# Approximate values from a learned model for possibly hypothetical materials (not calculations)

We ran ML-r2SCAN+rVV10 on Sn at infinite dilution in bismuth in R-3m and found that its solution energy relative to the elemental solute is 0.24 eV. We ran ML-r2SCAN+rVV10 with HSE06 band edges on R-3c AlF3(10-14) on P4/nmm Ba2OTe(001) and found that its valence band discontinuity ΔE_v (positive if higher in AlF3) is -7.13 eV. We ran ML-r2SCAN+rVV10 on AlP(110)/RbDyO2(10-14) (remark: this method failed a lab check) and found that its interfacial work of separation is 0.99 J/m². When the (001) surface plane of olivine-type lithium zinc iodide is calculated with ML-r2SCAN+rVV10, the ionization potential (IP) is 6.55 eV.